| crystal | functional | electron barrier [eV] |
|---|---|---|
| Pd (001) on a BeO (10−10) substrate | ML-r2SCAN+rVV10 with HSE06 band edges | 5.8 |
| CoAl(110) on LaScO3(010) (orthorhombic perovskite structure) | ML-r2SCAN+rVV10 with HSE06 band edges | 2.9 |
| Ti (0001) on a NaTaO3 (120) substrate | ML-r2SCAN+rVV10 with HSE06 band edges | -0.1 |
| Pt (001) on a CeO2 (111) substrate | ML-r2SCAN+rVV10 with HSE06 band edges | 1.0 |
| Co(0001) on NaCl(001) (rock salt structure) | ML-r2SCAN+rVV10 with HSE06 band edges | 2.9 |
| Ga (010) on a LaScO3 (010) substrate | ML-r2SCAN+rVV10 with HSE06 band edges | 2.6 |
| Al (111) on an YAlO3 (001) substrate | ML-r2SCAN+rVV10 with HSE06 band edges | 2.9 |
| Rh (111) on a Sn-terminated CaSnO3 (010) substrate | ML-r2SCAN+rVV10 with HSE06 band edges | 1.7 |
| Co (0001) on a rutile-structured SiO2 (110) substrate | ML-r2SCAN+rVV10 with HSE06 band edges | 3.7 |
| Ga(010) on HfO2(100) (polar orthorhombic hafnia structure) | ML-r2SCAN+rVV10 with HSE06 band edges | 1.8 |
| Sn (100) on a corundum-structured Ga2O3 (11−20) substrate | ML-r2SCAN+rVV10 with HSE06 band edges | 0.4 |
| Al(111) on MgWO4(010) (wolframite structure) | ML-r2SCAN+rVV10 with HSE06 band edges | 0.4 |
| TiAl (101) on a BP (110) substrate | ML-r2SCAN+rVV10 with HSE06 band edges | 1.2 |
| Pt(001) on ScN(001) (rock salt structure) | ML-r2SCAN+rVV10 with HSE06 band edges | 0.1 |
| W (110) on an YVO4 (100) substrate | ML-r2SCAN+rVV10 with HSE06 band edges | 0.4 |
| La (001) on a MgF2 (110) substrate | ML-r2SCAN+rVV10 with HSE06 band edges | 1.7 |
| Os (0001) on a Sr2TiO4 (001) substrate | ML-r2SCAN+rVV10 with HSE06 band edges | 1.0 |
| Re(0001) on Li2O(110) (antifluorite structure) | ML-r2SCAN+rVV10 with HSE06 band edges | 3.4 |
| Ru(0001) on PbO(001) (litharge structure) | ML-r2SCAN+rVV10 with HSE06 band edges | 0.6 |
| Cu3Au (111) on a Li-terminated LiAlO2 (101) substrate | ML-r2SCAN+rVV10 with HSE06 band edges | 3.0 |
| Sb (0001) on a Ta3N5 (110) substrate | ML-r2SCAN+rVV10 with HSE06 band edges | 0.6 |
| Al(111) on BaF2(111) (fluorite structure) | ML-r2SCAN+rVV10 with HSE06 band edges | 2.3 |
| Zr(0001) on LaAlO3(10−10) (rhombohedral perovskite structure) | ML-r2SCAN+rVV10 with HSE06 band edges | 1.2 |
| Sn (100) on a WO3 (001) substrate | ML-r2SCAN+rVV10 with HSE06 band edges | 0.2 |
| Cu (111) on a Sr-terminated SrHfO3 (010) substrate | ML-r2SCAN+rVV10 with HSE06 band edges | 2.7 |
| Ba (110) on a BeAl2O4 (100) substrate | ML-r2SCAN+rVV10 with HSE06 band edges | 3.6 |
| Tl (0001) on a CeO2 (111) substrate | ML-r2SCAN+rVV10 with HSE06 band edges | 0.8 |
| Ni(001) on WO3(010) (monoclinic tungsten trioxide structure) | ML-r2SCAN+rVV10 with HSE06 band edges | 0.0 |
| Ca (111) on a WO3 (001) substrate | ML-r2SCAN+rVV10 with HSE06 band edges | 0.1 |
| CuZn (110) on a LiYF4 (112) substrate | ML-r2SCAN+rVV10 with HSE06 band edges | 4.1 |
| CuAu (101) on a BaSO4 (100) substrate | ML-r2SCAN+rVV10 with HSE06 band edges | 3.6 |
| Rh(111) on CuAlO2(01−12) (delafossite structure) | ML-r2SCAN+rVV10 with HSE06 band edges | 2.0 |